Estimated by a model fitted to DFT

| formula | method | remark | work of interfacial separation [J/m^2] |
|---|---|---|---|
| P63/mmc Co(0001) on R-3c GaF3(11-20) | estimated r2SCAN+rVV10 | this method failed a lab check: work of separation | 0.67 |
| P4/nmm SnO(001) on Cmcm Sr3Sn2O7(100) | estimated r2SCAN+rVV10 | - | 0.36 |